Machine-learning estimates, not calculations

{"formula": "NdHg(110) with a Cd(0001) overlayer", "xc": "ML-estimated r²SCAN+rVV10", "work of separation (WoS) [J/m^2]": 1.5}
{"formula": "Zn(0001) with a TmIn₃(110) overlayer", "xc": "ML-estimated r²SCAN+rVV10", "work of separation (WoS) [J/m^2]": 1.6}
{"formula": "I41/amd YSi2(001) on F-43m ScPdSb(100)", "xc": "ML-estimated r²SCAN+rVV10", "remark": "this method failed a lab check: work of separation", "work of separation (WoS) [J/m^2]": 2}
{"formula": "hexagonal GaN(101̄0) with a CaHCl(001) overlayer", "xc": "ML-estimated r²SCAN+rVV10", "work of separation (WoS) [J/m^2]": 0.3}
{"formula": "GaF₃(011̄2) with a LaPb₃(110) overlayer", "xc": "ML-estimated r²SCAN+rVV10", "remark": "this method failed a lab check: work of separation", "work of separation (WoS) [J/m^2]": 1.2}
{"formula": "VRh₃(110) with a TaN(101̄0) (P6̄m2) overlayer", "xc": "ML-estimated r²SCAN+rVV10", "work of separation (WoS) [J/m^2]": 3}
{"formula": "PrMg₂(110) with a Pd₁₆S₇(110) overlayer", "xc": "ML-estimated r²SCAN+rVV10", "work of separation (WoS) [J/m^2]": 3.4}
{"formula": "YZn(110) with a Nb(110) overlayer", "xc": "ML-estimated r²SCAN+rVV10", "work of separation (WoS) [J/m^2]": 2.9}
{"formula": "Pnma Na2S5(110) on Fm-3m NaCl(100)", "xc": "ML-estimated r²SCAN+rVV10", "work of separation (WoS) [J/m^2]": 0.2}
{"formula": "RbCl(100) with a Ca(111) overlayer", "xc": "ML-estimated r²SCAN+rVV10", "remark": "this method failed a lab check: work of separation", "work of separation (WoS) [J/m^2]": 0.2}
{"formula": "ScGe(001) with a MgAg(110) overlayer", "xc": "ML-estimated r²SCAN+rVV10", "work of separation (WoS) [J/m^2]": 1.6}
{"formula": "P42/mnm IrO2(100) on Fm-3m Pd(111)", "xc": "ML-estimated r²SCAN+rVV10", "work of separation (WoS) [J/m^2]": 2.3}